Surrogate-model predictions

Within surrogate r²SCAN+rVV10, orthorhombic V6Si5 (110)/trigonal CaMg2Bi2 (10-11) (remark: this method failed a lab check: work of separation) is found to have a work of separation of 1.36 J m⁻².
Within surrogate r²SCAN+rVV10, Pnma ZrGe(001) on Cmcm NiB(110) is found to have a work of separation of 3.4 J m⁻².
I4/mcm CuAl2(110) on Fd-3m ZnCr2O4(100) was studied in surrogate r²SCAN+rVV10 (remark: this method failed a lab check: work of separation), where its work of separation equals 2.68 J m⁻².
Within surrogate r²SCAN+rVV10, scheelite CaWO4 (001)/cubic SrMnO3 (100) is found to have a work of separation of 1.73 J m⁻².
Fm-3m Ca(110) on P6/mmm YSi2(10-11) was studied in surrogate r²SCAN+rVV10, where its work of separation equals 1.53 J m⁻².
Within surrogate r²SCAN+rVV10, hexagonal PtSb (10-10)/fcc Cu (111) is found to have a work of separation of 1.75 J m⁻².
Within surrogate r²SCAN+rVV10, C15 NdMg2 (100)/cubic YMg (100) is found to have a work of separation of 1.91 J m⁻².
hexagonal TiSe (10-10)/tetragonal Ir3Si (110) was studied in surrogate r²SCAN+rVV10, where its work of separation equals 3.77 J m⁻².
Within surrogate r²SCAN+rVV10, tetragonal Si3Ge (112) [diamond structure (110)]/orthorhombic Sb2S3 (100) is found to have a work of separation of 1.21 J m⁻².
Within surrogate r²SCAN+rVV10, cubic ZrRh3 (111)/fcc Ag (111) is found to have a work of separation of 3.27 J m⁻².
Cmcm YSi(010) on Cmc21 Ag5SbS4(010) was studied in surrogate r²SCAN+rVV10 (remark: this method failed a lab check: work of separation), where its work of separation equals 2.07 J m⁻².
Within surrogate r²SCAN+rVV10, cubic HfN (100)/cubic AlAs (100) (remark: this method failed a lab check: work of separation) is found to have a work of separation of 1.72 J m⁻².
Within surrogate r²SCAN+rVV10, Cd(0001) on MgF2(110) (rutile structure) (remark: this method failed a lab check: a work of adhesion's change between two substrates) is found to have a work of separation of 0.35 J m⁻².
hexagonal TiSe (10-10)/MAX-phase Ti2AlN (0001) was studied in surrogate r²SCAN+rVV10, where its work of separation equals 2.9 J m⁻².
hexagonal Cd (0001)/hexagonal PtSn (10-11) was studied in surrogate r²SCAN+rVV10, where its work of separation equals 2 J m⁻².
Within surrogate r²SCAN+rVV10, tetragonal PdS (101)/pyrite-type RuTe2 (110) is found to have a work of separation of 1.5 J m⁻².
Within surrogate r²SCAN+rVV10, fcc Al (110)/rock-salt TbAs (100) is found to have a work of separation of 1.15 J m⁻².
Within surrogate r²SCAN+rVV10, I41/amd WB(112) on P63/mmc AuSn(10-11) is found to have a work of separation of 2.03 J m⁻².
Within surrogate r²SCAN+rVV10, orthorhombic Cu3Sn (100)/monoclinic Nb2O5 (100) (remark: this method failed a lab check: work of separation) is found to have a work of separation of 0.96 J m⁻².
P6/mmm YCu5(10-10) on P63/mmc Re(0001) was studied in surrogate r²SCAN+rVV10, where its work of separation equals 3.5 J m⁻².
Within surrogate r²SCAN+rVV10, cubic HfW2 (110)/monoclinic Cu2GeS3 (010) (remark: this method failed a lab check: work of separation) is found to have a work of separation of 3.75 J m⁻².
I4/mmm Gd2BiO2(001) on Fm-3m CdF2(110) was studied in surrogate r²SCAN+rVV10 (remark: this method failed a lab check: work of separation), where its work of separation equals 2.9 J m⁻².
Within surrogate r²SCAN+rVV10, hexagonal Ni3N (0001)/hexagonal NbAu2 (10-10) is found to have a work of separation of 4.83 J m⁻².
hexagonal LaZn5 (10-10)/L10 NbIr (100) was studied in surrogate r²SCAN+rVV10, where its work of separation equals 3.71 J m⁻².